Estimated by a model fitted to DFT

According to surrogate r2SCAN+rVV10, tetragonal molybdenum dioxide (101)/tetragonal manganese aluminum (001) has a work of separation W_sep of 2.9 J/m2.

At the surrogate r2SCAN+rVV10 level, face-centered cubic palladium(100)/CuAu-I-type platinum manganese (001) shows a work of separation W_sep of 5.1 J/m2.

At the surrogate r2SCAN+rVV10 level, tetragonal Nb₃B₂(110)/tetragonal bismuth oxytelluride (103) (remark: this method failed a lab check: work of separation) shows a work of separation W_sep of 3.1 J/m2.

At the surrogate r2SCAN+rVV10 level, P63/mmc Na3Sb(0001) on Pnma BeAl2O4(100) shows a work of separation W_sep of 1.7 J/m2.

At the surrogate r2SCAN+rVV10 level, hexagonal tantalum disulfide (0001)/orthorhombic indium(I) iodide (010) (remark: this method failed a lab check: work of separation) shows a work of separation W_sep of 0.5 J/m2.

According to surrogate r2SCAN+rVV10, Im-3m K(110) on Cmcm ScGe2(001) has a work of separation W_sep of 0.9 J/m2.

At the surrogate r2SCAN+rVV10 level, C2/m CoGe(100) on C2/m NbSb2(10-1) shows a work of separation W_sep of 2.4 J/m2.

At the surrogate r2SCAN+rVV10 level, Fm-3m Li2O(111) on R-3m CdCl2(0001) shows a work of separation W_sep of 0.2 J/m2.

At the surrogate r2SCAN+rVV10 level, NaCl-type sodium iodide (100)/silicon carbide (110) (F4̄3m) shows a work of separation W_sep of 0.6 J/m2.

According to surrogate r2SCAN+rVV10, trirutile-type magnesium bismuthate (110)/cubic calcium oxide (100) has a work of separation W_sep of 1.6 J/m2.

According to surrogate r2SCAN+rVV10, hexagonal YGa₂(101̄1)/cubic lead telluride (111) (remark: this method failed a lab check: work of separation) has a work of separation W_sep of 1 J/m2.

At the surrogate r2SCAN+rVV10 level, tetragonal Hf₃Ge₂(110)/hexagonal Ti₃Se₄(101̄0) shows a work of separation W_sep of 2.6 J/m2.

At the surrogate r2SCAN+rVV10 level, Fm-3m AcH2(111) on R-3m SnSb2Te4(0001) (remark: this method failed a lab check: work of separation) shows a work of separation W_sep of 1.4 J/m2.

At the surrogate r2SCAN+rVV10 level, rutile-type iridium oxide (100)/orthorhombic AlGaN₂(110) [wurtzite (10-10)] (remark: this method failed a lab check: work of separation) shows a work of separation W_sep of 1.8 J/m2.

According to surrogate r2SCAN+rVV10, cubic LaRu₂(110)/cubic AuZn(110) has a work of separation W_sep of 3 J/m2.

At the surrogate r2SCAN+rVV10 level, Pmmn RuB2(110) on Pm-3m TmMg(100) shows a work of separation W_sep of 3.6 J/m2.

At the surrogate r2SCAN+rVV10 level, rhombohedral yttrium oxyfluoride (011̄2)/cubic cadmium telluride (110) shows a work of separation W_sep of 0.4 J/m2.

According to surrogate r2SCAN+rVV10, body-centered cubic molybdenum(111)/cubic tin telluride (100) (remark: this method failed a lab check: work of separation) has a work of separation W_sep of 2.7 J/m2.

At the surrogate r2SCAN+rVV10 level, rock-salt niobium nitride (100)/orthorhombic platinum dioxide (100) (remark: this method failed a lab check: work of separation) shows a work of separation W_sep of 4 J/m2.

At the surrogate r2SCAN+rVV10 level, Pm-3m LaSn3(100) on R-3m NaRhO2(10-14) (remark: this method failed a lab check: work of separation) shows a work of separation W_sep of 1.9 J/m2.

According to surrogate r2SCAN+rVV10, cubic yttrium antimonide (100)/B2 SmRh(100) has a work of separation W_sep of 2.4 J/m2.

According to surrogate r2SCAN+rVV10, tetragonal Cr₅B₃(001)/C15 PrPt₂(110) has a work of separation W_sep of 4.2 J/m2.

At the surrogate r2SCAN+rVV10 level, P-1 Mg2V2O7(001) on Fm-3m Na2S(111) shows a work of separation W_sep of 0.5 J/m2.

According to surrogate r2SCAN+rVV10, orthorhombic V₃B₄(001)/B2 NdZn(110) has a work of separation W_sep of 3.3 J/m2.

According to surrogate r2SCAN+rVV10, cubic trivanadium silicide (110)/tetragonal pentamolybdenum trisilicide (100) has a work of separation W_sep of 5.5 J/m2.

According to surrogate r2SCAN+rVV10, the vanadium carbide (001)–calcium(111) interface (remark: this method has passed no lab check, and failed one on pairs that react) has a work of separation W_sep of 1.9 J/m2.

According to surrogate r2SCAN+rVV10, Pnma YScO3(001) on F-43m GaN(110) has a work of separation W_sep of 2.5 J/m2.

According to surrogate r2SCAN+rVV10, orthorhombic cadmium diphosphide (100)/monoclinic scandium tantalate (110) has a work of separation W_sep of 0.5 J/m2.

According to surrogate r2SCAN+rVV10, cubic LaRu₂(100)/cubic Mo₃Ga(100) has a work of separation W_sep of 4.4 J/m2.

At the surrogate r2SCAN+rVV10 level, titanium disilicide (010) (Cmcm)/monoclinic tantalum pentoxide (111) (remark: this method failed a lab check: work of separation) shows a work of separation W_sep of 1.9 J/m2.

According to surrogate r2SCAN+rVV10, C2/c BiVO4(110) on Pna21 MgGeN2(100) has a work of separation W_sep of 1.5 J/m2.

At the surrogate r2SCAN+rVV10 level, I4/mmm Pa(101) on Pna21 MgGeN2(010) (remark: this method failed a lab check: work of separation) shows a work of separation W_sep of 3.4 J/m2.